| Crystal | Space group | Case | Theory | Remark | Result |
|---|---|---|---|---|---|
| Pb0.5Ca0.5SnO3/YLu0.25In0.75O3 heterostructure on a (001) KNbO3 substrate | - | - | an ML model of a dielectric-dependent hybrid + SOC | this method failed a lab check | valence band offset of Ca0.5Pb0.5SnO3 with respect to YIn0.75Lu0.25O3 0.45 eV |
| (001) Ca4AsNSe surface | Cmcm | - | ML-r²SCAN | - | surface energy σ 0.74 J m-2 |
| P-3m1 Ta2C(01-11) on top of P21/c La2Si2O7(001) | - | - | ML-r2SCAN+rVV10 with HSE06 band edges | this method failed a lab check | n-type SBH 2.82 eV |
| CsRuC3N3 | I-43m | point defect N_i | ML-DD-RSH-CAM | further charges may be stable | donor level (+1/0) above E_v 1.78 eV |
| (20-21) Mn9Zn2Ge3Pd14Pt2 surface | P-3m1 | - | ML-r²SCAN | - | WF 4.41 eV |
| V2Ti4Sr5NaN12 | P4mm | - | ML-r²SCAN | - | G-modulus 55 GPa |
| VPt2 in contact with InGaAs2(110) | - | - | ML-r²SCAN | - | interfacial energy 0.81 J m-2 |
| Sn3NiY | I4mm | - | ML-r²SCAN | - | predicted E_gap 0.00 eV |
| monolayer MoSSe (S side down) on TiSe2 | - | - | ML-r2SCAN+rVV10 | - | work of separation without relaxation 0.28 J m-2 |
| Ca2BiF | P21/c | W on Bi's site | ML-HSE06 | further charges may be stable | donor level (+1/0) above E_v 0.33 eV |
| P4/mmm CoPt(100) on I4/mmm K2UO4(001) | - | - | ML-r2SCAN+rVV10 with HSE06 band edges | this method failed a lab check | n-type SBH 0.75 eV |
| InCsCl4 | C2/c | - | ML-HSE06 | - | predicted E_gap 5.11 eV |
| NiCu2SiS4 | I-42m | - | ML-r²SCAN | - | predicted E_gap 0.12 eV |
| (001) In2SiS5 surface | I41/amd | - | ML-r²SCAN | - | surface energy σ 0.21 J m-2 |
| a-Ge-S (10 at.% S, balance Ge) | - | - | ML-r2SCAN+rVV10 | a learned potential made the glass | Young's modulus 75 GPa |
| FeZnBeScO5 | Pbcm | at 300 kelvin | ML-r²SCAN | - | lattice contribution to thermal conductivity in the isotopically pure limit 9.8 W/mK |
| Si/Ti0.6Sm0.4O1.8 interface | - | - | ML-r2SCAN with hybrid band edges | a learned potential made the glass; this method failed a lab check; 4f levels left out | conduction-band offset ΔE_c (Ti0.6Sm0.4O1.8 relative to Si) 0.69 eV |
| (2-13) Ti4AsSi7 surface | P-1 | - | ML-r²SCAN | - | surface energy σ 1.54 J m-2 |
| Mn6Ga2CN | P21/m | - | ML-r²SCAN | - | G-modulus 72 GPa |
| β-Al0.5In0.25Ga1.25O3/β-In0.5Al0.5GaO3 heterostructure on a (−201) β-Ga2O3 substrate | - | - | an ML model of a dielectric-dependent hybrid + SOC | this method failed a lab check | conduction band offset of β-Al0.5In0.5GaO3 with respect to β-Al0.5In0.25Ga1.25O3 -0.17 eV |
| C2/c Ta2O5(110)/Fd-3m C(111) stack | - | - | ML-r2SCAN+rVV10 | this method failed a lab check | work of separation per unit area 2.06 J m-2 |
| CoOCl3 | C2/m | - | ML-r2SCAN+U+rVV10 | - | G-modulus 7.8 GPa |
| LaNi2Ga9 | P6/mmm | - | ML-r²SCAN | - | G-modulus 25.7 GPa |
| Hg2Sn2Ba15As3N7 | R3m | - | ML-r²SCAN | - | E_form -0.86 eV atom⁻¹ |